Surrogate-model predictions

crystal, functional, remark, work of separation [J/m²]
film of Cu₃Au (110) on Pt₂B (0001), ML-estimated r²SCAN+rVV10, -, 3.62
Fd-3m YIr2(100) on Fm-3m PrN(100), ML-estimated r²SCAN+rVV10, this method failed a lab check: work of separation, 2.62